Surrogate-model predictions

At the surrogate r²SCAN+rVV10 level, the MgCu2 (110)/Mo3Ga (110) interface shows a work of separation of 4.77 J/m2. According to surrogate r²SCAN+rVV10, the HfGe2 (010)/Ta4AlC3 (0001) interface has a work of separation of 4.32 J/m2.